Every entry in this file is a machine-learned estimate of what the listed functional would return, not a calculated or measured result. Some random noise has been added.

Result for a single Zr interstitial bound to the vacancy-dopant cluster Bi3V in silicon, ML-HSE06 level, trap binding energy (last interstitial only, all species neutral, positive if trapped): 1.5 eV.
For the amorphous Ta0.6Si0.4O2.3/Si(001) heterointerface hosting the Te_Si substitutional defect (remark: an idealized interface; a learned potential made the glass), we find the ML-r2SCAN interfacial segregation energy (energy at the preferred interface site, taking the semiconductor interior as zero) to be -0.6 eV.
Next is F on the O sublattice directly beside a single Ta atom replacing Zn in wurtzite ZnO, where ML-HSE06 puts the pair binding energy (energy of the isolated neutral defects minus that of the neutral pair) at -0.6 eV.
Going by ML-HSE06, the total binding energy (energy released on assembling the neutral cluster from isolated neutral defects) for the In2V cluster in silicon should be 3.5 eV.
System: interstitial Sc as a nearest neighbour of interstitial Pt in zircon, ZrSiO4; functional: ML-HSE06; neutral-state binding energy: about 1.8 eV.
